Values estimated by a neural network for materials that may not exist (not first-principles results)

When hafnium zirconium silicon oxide glass (Hf0.77Zr0.14Si0.09O2) is calculated with ML-r2SCAN+rVV10 (remark: a learned potential made the glass), the modulus of elasticity is 142 GPa.

When Ta–Ge–Te glass (21 at.% Ta, 23 at.% Ge and 56 at.% Te) is calculated with ML-r2SCAN+D3 (remark: a learned potential made the glass), the formation energy is -0.30 eV/atom.